| Formula | Method | Remark | Φ_Bn [eV] |
|---|---|---|---|
| Mg2Y contact on AlN(0001) | ML-r2SCAN with HSE06 band edges | this method failed a lab check | 2.59 |
| WB2 contact on AlGaAs2(110) | ML-r2SCAN with HSE06 band edges | this method failed a lab check | 0.65 |
| La3Sn7 contact on BeTe(001) | ML-r2SCAN with HSE06 band edges | this method failed a lab check | 1.53 |
| YIr2 on AlGaN2(000-1) | ML-r2SCAN with HSE06 band edges | this method failed a lab check | 1.16 |
| RhPb2 on AlGaSb2(001) | ML-r2SCAN with HSE06 band edges | this method failed a lab check | 0.52 |
| Ta3Au contact on Ge(111) | ML-r2SCAN with HSE06 band edges | this method failed a lab check | 0.53 |
| EuSi2 contact on Ge(110) | ML-r2SCAN with HSE06 band edges | this method failed a lab check | 0.64 |
| EuSi2 contact on Si(001) | ML-r2SCAN with HSE06 band edges | this method failed a lab check | 0.51 |
| Ca5Ge3 contact on SiGe(110) | ML-r2SCAN with HSE06 band edges | this method failed a lab check | 0.75 |
| PtBi contact on InAs(001) | ML-r2SCAN with HSE06 band edges | this method failed a lab check | -0.32 |
| Mo2S3 on β-Ga2O3(001) | ML-r2SCAN with HSE06 band edges | this method failed a lab check | 0.76 |
| VNi2Ga contact on BP(110) | ML-r2SCAN with HSE06 band edges | this method failed a lab check | 1.34 |
| Hf2Ni contact on In2AsP(001) | ML-r2SCAN with HSE06 band edges | this method failed a lab check | -0.06 |
| YPt3 on β-Ga2O3(001) | ML-r2SCAN with HSE06 band edges | this method failed a lab check | 0.31 |
| PtCoO2 contact on CdTe(110) | ML-r2SCAN with HSE06 band edges | this method failed a lab check | 0.50 |
| PtGe on c-BN(110) | ML-r2SCAN with HSE06 band edges | this method failed a lab check | 2.67 |
| V3Pd on Ge(110) | ML-r2SCAN with HSE06 band edges | this method failed a lab check | 0.56 |
| TiRe contact on Si(001), with interfacial Pt | ML-r2SCAN with HSE06 band edges | this method failed a lab check | 0.44 |
| Zn contact on AlN(10-10) | ML-r2SCAN with HSE06 band edges | this method failed a lab check | 2.62 |
| TiCr2 contact on diamond(001) | ML-r2SCAN with HSE06 band edges | this method failed a lab check | 3.84 |
| CoSn2 contact on BeTe(001) | ML-r2SCAN with HSE06 band edges | this method failed a lab check | 1.86 |
| LaSe contact on SiGe(001) | ML-r2SCAN with HSE06 band edges | this method failed a lab check | 0.78 |
| VPt2 contact on GaSb(001) | ML-r2SCAN with HSE06 band edges | this method failed a lab check | 0.46 |
| TaRh3 contact on Si(001), with interfacial Er | ML-r2SCAN with HSE06 band edges | this method failed a lab check; 4f levels left out | 0.52 |